These calculated values have been blurred a little, so none is exact.

Property: dopant energy at the interface relative to that in bulk AlN; system: Sb in place of N at the interface of AlN on GaN(0001) (2.85×10¹⁴ per cm²); approximate HSE06 hybrid DFT value: about -1.90 eV.
Applied to Se in place of As or P at the interface of In0.5Ga0.5P on GaAs(001) (0.78×10¹⁴ per cm²), approximate r2SCAN meta-GGA gives the dopant energy at the interface relative to that in bulk In₀.₅Ga₀.₅P as 0.0 eV.
In the approximate HSE06 hybrid DFT description of the AlAs/GaAs(001) heterojunction with an interfacial Sb_As defect (1.56·10¹⁴ at./cm²), the dopant energy at the interface relative to that in bulk AlAs is about -0.2 eV.
Estimated dopant energy at the interface relative to that in bulk AlN for Sb in place of N at the interface of AlN on GaN(0001) (2.85×10¹⁴ per cm²) (approximate HSE06 hybrid DFT): about -1.85 eV.
Approximate r2SCAN meta-GGA puts the dopant energy at the interface relative to that in bulk GaAs for Sc in place of Al or Ga at the interface of Al0.25Ga0.75As on GaAs(001) (1.56×10¹⁴ per cm²) at -0.05 eV.
For the dopant energy at the interface relative to that in bulk Si₀.₅Ge₀.₅ of Br as an interstitial at the interface of Si0.5Ge0.5 on Si(110) (0.6×10¹⁴ per cm²) (remark: another sort of site lies lower; the alloy is an ordered stand-in), approximate r2SCAN meta-GGA yields 0.06 eV.
Checked the approximate r2SCAN meta-GGA dopant energy at the interface relative to that in bulk Si₀.₅Ge₀.₅ for a substitutional As impurity (Ge or Si site) at the Si₀.₅Ge₀.₅-on-Si(111) interface (1.95·10¹⁴ at./cm²) (remark: the alloy is an ordered stand-in) and got 0.0 eV.
The approximate r2SCAN meta-GGA result for the dopant energy at the interface relative to that in bulk Al₀.₅Ga₀.₅As of Fe substituting for Al or Ga at the Al₀.₅Ga₀.₅As/GaAs(001) interface (1.56·10¹⁴ at./cm²) is -0.02 eV.
In the approximate HSE06 hybrid DFT description of B in place of Ge at the interface of GaAs on Ge(001) (1.55×10¹⁴ per cm²), the E_seg (from bulk Ge) is about -0.1 eV.
We consider P_Ge or P_Si at the Ge/Si₀.₂₅Ge₀.₇₅(001) heterointerface (1.59·10¹⁴ at./cm²) (remark: the alloy is an ordered stand-in), for which the approximate r2SCAN meta-GGA E_seg (from bulk Ge) is about 0.0 eV.
This section concerns sulfur occupying the germanium site at the interface of GaAs grown on (110)-oriented germanium (1.46·10¹⁴ at./cm²) (remark: another sort of site lies lower), whose E_seg (from bulk Ge) in approximate r2SCAN meta-GGA is -0.50 eV.
What does approximate HSE06 hybrid DFT give for the dopant energy at the interface relative to that in bulk InP of S substituting for As or P at the In₀.₅Ga₀.₅As/InP(001) interface (1.43·10¹⁴ at./cm²)? 0.03 eV.
For Br_i at the Si/Si₀.₇₅Ge₀.₂₅(001) heterointerface (1.66·10¹⁴ at./cm²) (remark: the alloy is an ordered stand-in), the dopant energy at the interface relative to that in bulk Si₀.₇₅Ge₀.₂₅ expected from approximate r2SCAN meta-GGA is about -0.03 eV.
Modelling Mg substituting for Al or Ga at the Al₀.₂₅Ga₀.₇₅As/GaAs(001) interface (1.56·10¹⁴ at./cm²) with approximate HSE06 hybrid DFT, one finds that the dopant energy at the interface relative to that in bulk GaAs is 0.05 eV.
This section concerns an interstitial hydrogen atom at the interface of AlN grown on (0001)-oriented GaN (2.85·10¹⁴ at./cm²), whose dopant energy at the interface relative to that in bulk AlN in approximate r2SCAN meta-GGA is 0.01 eV.
